ML-DFT-r2SCAN predicts that Mg in Cu at 650 K has a ΔG_seg (bulk → GB) of -0.46 eV.